Surrogate-model predictions

Q: What does ML-predicted HSE give for a Se–Zn defect pair (Se$_{\mathrm{O}}$–Zn$_{\mathrm{Al}}$) in alpha-Al$_2$O$_3$ (remark: shallow levels aren't counted)?
A: The (2+/+) double donor level below the conduction band is 6.95 eV.

Q: What does ML-HSE give for an Y–Cu defect pair (Y$_{\mathrm{Ga}}$–Cu$_{\mathrm{i}}$) in beta-Ga$_2$O$_3$?
A: The E$_b$ (Y$_{\mathrm{Ga}}$[0] + Cu$_{\mathrm{i}}$[+] ⇌ (Y$_{\mathrm{Ga}}$-Cu$_{\mathrm{i}}$)[+], positive if bound) is 0.15 eV.